To the reader: each result here is what a machine-learned model estimates the named functional would give, not a calculation or measurement. Some random noise has been added.

The interstitial trapping energy (energy before capture minus energy after, neutral charge states throughout) obtained with estimated HSE06 for an extra N atom between lattice sites bound to the B2V cluster in Ge is 3.4 eV.
Estimated HSE06 binding energy (separated minus paired, all defects neutral) for interstitial Ag with an interstitial Cu atom as its nearest neighbour in SiGe, ordered as zinc blende (the real alloy is random): about 0.21 eV.
For a system consisting of Br on the Ge sublattice next to the Ru_Ge substitutional defect in germanium, the estimated HSE06 pair binding energy (neutral charge states, negative if unbound) is about 1.64 eV.
At the estimated HSE06 level, the binding energy of the added interstitial for an interstitial Pd atom trapped by a single Se4V defect in germanium (remark: all defects neutral) is 1.28 eV.
We report the estimated HSE06 incremental interstitial binding energy for a vacant site bordered by two As in substitutional positions in germanium with the Pd_i defect attached (remark: all defects neutral) as 3.0 eV.
Modelling substitutional Cr on the Si site in the first coordination shell of one Br atom in place of a host Ge atom in SiGe with estimated HSE06, one finds that the neutral-pair binding energy is 2.0 eV.
Entry for a single InPV defect in Si (remark: all defects neutral): estimated HSE06 total cluster binding energy = 3.6 eV.
The estimated HSE06 prediction for the binding energy (neutral pair relative to its separate neutral parts, positive if bound) of substitutional Hf next to Ag occupying one Si site in Si is about 1.1 eV.
Estimated HSE06 puts the pairing energy (isolated neutral defects minus neutral pair, positive if bound) for the nearest-neighbour pair of Br substituting for Si and a single Au interstitial in SiGe (F-43m) at 2.22 eV.
The estimated HSE06 prediction for the binding energy of the added interstitial of the MgV complex in silicon with the Co_i defect attached (remark: all defects neutral) is 2.36 eV.
Estimated neutral-state binding energy for an extra Al atom between lattice sites and Br on the Ge sublattice in adjacent positions in the germanium lattice (estimated HSE06): 3.1 eV.
